Surrogate-model predictions for materials that may not exist (not calculations).

crystal  symmetry  case  method  result
BiNaTe2  I41/amd  -  ML-r2SCAN  directionally averaged lattice thermal conductivity κl at 300 K for a monoisotopic composition (Peierls–Boltzmann equation, r2SCAN) 1.19 W/mK
NaAcScSbO6  Pc  -  ML-r2SCAN  directionally averaged lattice thermal conductivity κl at 300 K for a monoisotopic composition (Peierls–Boltzmann equation, r2SCAN) 3.03 W/mK
In2Pb2RbCs3  P-42c  -  ML-r2SCAN  directionally averaged lattice thermal conductivity κl at 300 K for a monoisotopic composition (Peierls–Boltzmann equation, r2SCAN) 0.240 W/mK
RbScS2  R-3m  at 300 K  ML-r2SCAN+rVV10  isotope-pure lattice thermal conductivity (LTC) 5.0 W/mK
In8Zn4Te4AsP7  Pmn21  -  ML-r2SCAN  directionally averaged lattice thermal conductivity κl at 300 K for a monoisotopic composition (Peierls–Boltzmann equation, r2SCAN) 10.2 W/mK
MgY2BaO5  Immm  at 300 K  ML-r2SCAN+rVV10  isotope-pure lattice thermal conductivity (LTC) 4.4 W/mK
Zn2MgS3  Cmc21  temperature: 300  ML-r2SCAN+rVV10  directionally averaged lattice thermal conductivity κl at 300 K for a monoisotopic composition (Peierls–Boltzmann equation, r2SCAN) 16.5 W/mK
Rb4ThO4  P-1  temperature: 300  ML-r2SCAN  directionally averaged lattice thermal conductivity κl at 300 K for a monoisotopic composition (Peierls–Boltzmann equation, r2SCAN) 1.00 W/mK
SnBe2Ag2S5  Pna21  at 300 K  ML-r2SCAN+rVV10  isotope-pure lattice thermal conductivity (LTC) 1.37 W/mK
In2TeS2  I41md  at 300 K  ML-r2SCAN+rVV10  isotope-pure lattice thermal conductivity (LTC) 1.70 W/mK
BaSrTe2S2O12  P21/m  temperature: 300  ML-r2SCAN  directionally averaged lattice thermal conductivity κl at 300 K for a monoisotopic composition (Peierls–Boltzmann equation, r2SCAN) 0.94 W/mK
CsFrSe2O4F2  Pnma  at 300 K  ML-r2SCAN  isotope-pure lattice thermal conductivity (LTC) 0.49 W/mK
In3LaSe6  P21/m  -  ML-r2SCAN+rVV10  directionally averaged lattice thermal conductivity κl at 300 K for a monoisotopic composition (Peierls–Boltzmann equation, r2SCAN) 0.88 W/mK
Rb2KInBr4  P2/m  temperature: 300  ML-r2SCAN+rVV10  directionally averaged lattice thermal conductivity κl at 300 K for a monoisotopic composition (Peierls–Boltzmann equation, r2SCAN) 0.50 W/mK
C10H9AuBrNS  P-1  at 300 K  ML-r2SCAN  isotope-pure lattice thermal conductivity (LTC) 1.16 W/mK
SnCa4P4  P-43n  temperature: 300  ML-r2SCAN+rVV10  directionally averaged lattice thermal conductivity κl at 300 K for a monoisotopic composition (Peierls–Boltzmann equation, r2SCAN) 2.70 W/mK
Bi3DyBaSi3O13  P63  temperature: 300  ML-r2SCAN  directionally averaged lattice thermal conductivity κl at 300 K for a monoisotopic composition (Peierls–Boltzmann equation, r2SCAN) 1.18 W/mK
BiNbO4  C2/m  at 300 K  ML-r2SCAN  isotope-pure lattice thermal conductivity (LTC) 2.24 W/mK
Cr3Co2KS8  C2/m  temperature: 300  ML-r2SCAN+rVV10  directionally averaged lattice thermal conductivity κl at 300 K for a monoisotopic composition (Peierls–Boltzmann equation, r2SCAN) 7.3 W/mK
Ca2NF  I41/amd  -  ML-r2SCAN  directionally averaged lattice thermal conductivity κl at 300 K for a monoisotopic composition (Peierls–Boltzmann equation, r2SCAN) 7.0 W/mK
chalcopyrite SnMgSb2  -  temperature: 300  ML-r2SCAN  directionally averaged lattice thermal conductivity κl at 300 K for a monoisotopic composition (Peierls–Boltzmann equation, r2SCAN) 8.4 W/mK
PaNb2Al3O12  I41/amd  temperature: 300  ML-r2SCAN  directionally averaged lattice thermal conductivity κl at 300 K for a monoisotopic composition (Peierls–Boltzmann equation, r2SCAN) 9.4 W/mK
HgDyKTe3  Cm  -  ML-r2SCAN+rVV10  directionally averaged lattice thermal conductivity κl at 300 K for a monoisotopic composition (Peierls–Boltzmann equation, r2SCAN) 0.62 W/mK
NbCaAsO6  P-31c  at 300 K  ML-r2SCAN  isotope-pure lattice thermal conductivity (LTC) 5.4 W/mK